TaHf$_{2}$W$_{2}$ in Cmcm; ML-DFT (r2SCAN); longitudinal elastic wave velocity (v$_{l}$): 4.12 km s⁻¹
Hf3ZrTa2 in P4/mmm; ML-DFT (r2SCAN); dielectric loss factor ε″ at 633 nm wavelength: 11.3